Co$_2$V$_2$O$_7$ [C2/m] | ML-DFT (r2SCAN) | m$_h$: 5.0 mₑ
Tl$_3$Bi$_2$AsTe$_6$ [C2/m] | ML-r2SCAN+rVV10 | m$_h$: 0.183 mₑ
Cu4MgZnSn2S8 [C2] | ML-DFT (r2SCAN) | m$_h$: 0.97 mₑ
KLiBe$_2$F$_6$ [C2/c] | ML-DFT (r2SCAN) | m$_h$: 14.2 mₑ
Rb3Al2Bi3 [Cmcm] | ML-r2SCAN+rVV10 | m$_h$: 0.57 mₑ
C24H16Cl2Cu2Mo2O2 [P-1] | ML-r2SCAN+rVV10 | m$_h$: 13.1 mₑ
Na$_2$Cr$_2$SiS$_6$ [C2/m] | ML-DFT (r2SCAN) | m$_h$: 2.23 mₑ
Sc$_6$UO$_{12}$ [P$\bar{4}$2m] | ML-DFT (r2SCAN) | m$_h$: 2.84 mₑ